- Y(10$\bar{1}$0)/single-layer BiOBr: ML-r2SCAN+rVV10 with HSE06 band edges (remark: this method failed a lab check) n-SBH -0.59 eV
- NbN(100)/single-layer WS$_2$: ML-r2SCAN+rVV10 with HSE06 band edges (remark: this method failed a lab check) n-SBH 0.24 eV
- monolayer SnSe2 on Pb(100): ML-r2SCAN+rVV10 with HSE06 band edges (remark: this method failed a lab check) n-SBH 0.06 eV
- monolayer MoSi2N4 on Ca2N: ML-r2SCAN+rVV10 with HSE06 band edges (remark: this method failed a lab check) n-SBH -0.19 eV
- VTe$_2$/single-layer ZrSe$_3$: ML-r2SCAN+rVV10 with HSE06 band edges (remark: this method failed a lab check) n-SBH 0.42 eV
- Cu$_3$Au(111)/single-layer WSSe (Se side down): ML-r2SCAN+rVV10 with HSE06 band edges (remark: this method failed a lab check) n-SBH 0.91 eV
- monolayer ZrS2 on As(0001): ML-r2SCAN+rVV10 with HSE06 band edges (remark: this method failed a lab check) n-SBH 0.26 eV
- TiTe$_2$/single-layer MoSe$_2$: ML-r2SCAN+rVV10 with HSE06 band edges (remark: this method failed a lab check) n-SBH 1.15 eV
- TiC(100)/single-layer MoS$_2$: ML-r2SCAN+rVV10 with HSE06 band edges (remark: this method failed a lab check) n-SBH 0.49 eV
- Pb(100)/single-layer MoSSe (Se side down): ML-r2SCAN+rVV10 with HSE06 band edges (remark: this method failed a lab check) n-SBH 0.64 eV
- monolayer MoTe2 on Pt3Sn(111): ML-r2SCAN+rVV10 with HSE06 band edges (remark: this method failed a lab check) n-SBH 0.67 eV
- monolayer MoS2 on Ru(0001): ML-r2SCAN+rVV10 with HSE06 band edges (remark: this method failed a lab check) n-SBH 0.74 eV
- Ru(0001)/single-layer InSe: ML-r2SCAN+rVV10 with HSE06 band edges (remark: this method failed a lab check) n-SBH 0.46 eV
- RhTe$_2$/single-layer SnO: ML-r2SCAN+rVV10 with HSE06 band edges (remark: this method failed a lab check) n-SBH 2.22 eV
- monolayer MoSe2 on 1T-TaS2: ML-r2SCAN+rVV10 with HSE06 band edges (remark: this method failed a lab check) n-SBH 1.27 eV
- monolayer PdSe2 on Ir(111): ML-r2SCAN+rVV10 with HSE06 band edges (remark: this method failed a lab check) n-SBH 1.06 eV
- RhTe$_2$/single-layer PtSe$_2$: ML-r2SCAN+rVV10 with HSE06 band edges (remark: this method failed a lab check) n-SBH 0.83 eV
- monolayer PdSe2 on Ru(0001): ML-r2SCAN+rVV10 with HSE06 band edges (remark: this method failed a lab check) n-SBH 1.07 eV
- monolayer PtS2 on ZrN(100): ML-r2SCAN+rVV10 with HSE06 band edges (remark: this method failed a lab check) n-SBH 0.90 eV
- TiC(100)/single-layer α-In$_2$Se$_3$ (tetrahedral In down): ML-r2SCAN+rVV10 with HSE06 band edges (remark: this method failed a lab check) n-SBH 0.55 eV
- monolayer SnS2 on 1T-TaS2: ML-r2SCAN+rVV10 with HSE06 band edges (remark: this method failed a lab check) n-SBH 0.36 eV
- Ir(100)/single-layer GeSe: ML-r2SCAN+rVV10 with HSE06 band edges (remark: this method failed a lab check) n-SBH 0.72 eV
- Zr(10$\bar{1}$0)/single-layer MoSSe (S side down): ML-r2SCAN+rVV10 with HSE06 band edges (remark: this method failed a lab check) n-SBH 0.90 eV
- Os(10$\bar{1}$0)/single-layer HfS$_2$: ML-r2SCAN+rVV10 with HSE06 band edges (remark: this method failed a lab check) n-SBH 0.56 eV
- Sn(100)/single-layer MoSi$_2$N$_4$: ML-r2SCAN+rVV10 with HSE06 band edges (remark: this method failed a lab check) n-SBH 0.44 eV
- monolayer WSe2 on Pt(110): ML-r2SCAN+rVV10 with HSE06 band edges (remark: this method failed a lab check) n-SBH 1.02 eV
- TaN(110)/single-layer MoSi$_2$N$_4$: ML-r2SCAN+rVV10 with HSE06 band edges (remark: this method failed a lab check) n-SBH -0.01 eV
- Sn(100)/single-layer BiOCl: ML-r2SCAN+rVV10 with HSE06 band edges (remark: this method failed a lab check) n-SBH -0.23 eV
- Al(110)/single-layer MoTe$_2$: ML-r2SCAN+rVV10 with HSE06 band edges (remark: this method failed a lab check) n-SBH 0.45 eV
- monolayer WSi2N4 on RuO2(110): ML-r2SCAN+rVV10 with HSE06 band edges (remark: this method failed a lab check) n-SBH 2.06 eV
- graphite/single-layer GaTe: ML-r2SCAN+rVV10 with HSE06 band edges (remark: this method failed a lab check) n-SBH 1.05 eV
- Fe(110)/single-layer Sb$_2$Te$_3$: ML-r2SCAN+rVV10 with HSE06 band edges (remark: this method failed a lab check) n-SBH -0.25 eV